Q: What does an ML model of a dielectric-dependent hybrid with spin–orbit coupling give for the β-(InxGa1−x)2O3 (x = 0.25)–β-Al0.25In0.25Ga1.5O3 heterointerface, coherently strained to (001)-oriented β-Al1.5Ga0.5O3 (remark: this method failed a lab check)?
A: The hole barrier from the first layer into the second is 0.14 eV.

Task: estimate the ML model of a dielectric-dependent hybrid with spin–orbit coupling result for the KTaO3–PbZrxHf1−xO3 (x = 0.75) heterointerface, coherently strained to (001)-oriented SrTiO3 (remark: this method failed a lab check).
Answer: hole barrier from the first layer into the second -1.11 eV

Task: estimate the ML model of a dielectric-dependent hybrid with spin–orbit coupling result for the SrSnxGe1−xO3 (x = 0.75)–BiGaO3 heterointerface, coherently strained to (001)-oriented CaZrO3 (remark: this method failed a lab check).
Answer: hole barrier from the first layer into the second -1.40 eV

Q: What does an ML model of a dielectric-dependent hybrid with spin–orbit coupling give for CaSnO3/SrTi0.75Ge0.25O3 on PbSnO3(001) (remark: this method failed a lab check)?
A: The hole barrier from the first layer into the second is -0.98 eV.